Surrogate-model predictions

Within ML-estimated r²SCAN+rVV10, the interface between CuPd (110) and Y$_2$Si$_2$O$_7$ (110) (thortveitite type) (remark: this method failed a lab check: a work of adhesion's change between two substrates) is found to have an ideal work of separation of 1.1 J/m2. Within ML-estimated r²SCAN+rVV10, Fm-3m LaH2(111) on Cmcm KCuO2(010) (remark: this method failed a lab check: work of separation) is found to have an ideal work of separation of 2.1 J/m2. tetragonal NdOBr (001) covered by cubic CoSi (100) was studied in ML-estimated r²SCAN+rVV10 (remark: this method failed a lab check: work of separation), where its ideal work of separation equals 0.4 J/m2. R-3m NaTmS2(10-14) on Pnma BaH2(100) was studied in ML-estimated r²SCAN+rVV10, where its ideal work of separation equals 0.9 J/m2. Within ML-estimated r²SCAN+rVV10, orthorhombic Ca$_2$Sn (100) covered by γ-Ni (100) (remark: this method failed a lab check: work of separation) is found to have an ideal work of separation of 2 J/m2. Within ML-estimated r²SCAN+rVV10, orthorhombic CaTiO$_3$ (001) covered by cubic SiGe (110) is found to have an ideal work of separation of 1.8 J/m2. rhombohedral KLaTe$_2$ (10-14) covered by hexagonal Mg (0001) was studied in ML-estimated r²SCAN+rVV10 (remark: this method failed a lab check: work of separation), where its ideal work of separation equals 0.4 J/m2. Within ML-estimated r²SCAN+rVV10, Pnma Ru2Si(100) on Cmcm Pd3Te2(010) is found to have an ideal work of separation of 3.4 J/m2. cubic ZrB$_{12}$ (111) covered by body-centered cubic K (110) was studied in ML-estimated r²SCAN+rVV10, where its ideal work of separation equals 1.7 J/m2. cubic LaSe (100) covered by hexagonal YB$_2$ (10-11) was studied in ML-estimated r²SCAN+rVV10, where its ideal work of separation equals 1.3 J/m2. hexagonal Sc$_5$Ge$_3$ (10-10) covered by 3C-Ag (100) was studied in ML-estimated r²SCAN+rVV10, where its ideal work of separation equals 2.3 J/m2. Within ML-estimated r²SCAN+rVV10, monoclinic Cu$_6$Sn$_5$ (001) covered by cubic SrHg (100) is found to have an ideal work of separation of 1.7 J/m2.